| Compound | Symmetry | Theory | Longitudinal piezoelectric g constant maximised over direction [mV m/N] |
|---|---|---|---|
| TiMnIrGe | F-43m | ML-r2SCAN | 5 |
| BaMoF7 | P-421c, no. 114 | ML-r2SCAN+U and HSE06 | 26 |
| Cr3V2O7 | Cmc21, no. 36 | ML-r2SCAN+U and HSE06 | 17 |
| Fr2S3 | Cmc21, no. 36 | ML-r2SCAN+rVV10 and r2SCAN | 114 |
| Mg4Se3S | Pmm2, no. 25 | ML-r2SCAN+rVV10 and r2SCAN | 101 |
| Mg2InTaN4 | Pmn21 | ML-r2SCAN | 93 |
| Zn4Se3O | P-43m, no. 215 | ML-r2SCAN | 23 |
| Li2PbSiSe3S | Cm | ML-r2SCAN | 105 |
| NaTaWO6 | R3, no. 146 | ML-r2SCAN | 86 |
| Sr2YCu2CoO7 | Ima2 | ML-r2SCAN+U and HSE06 | 21 |
| Mg2Al6NiS12 | I-4, no. 82 | ML-r2SCAN+rVV10 and r2SCAN | 57 |
| Cd2OS | Cm, no. 8 | ML-r2SCAN | 147 |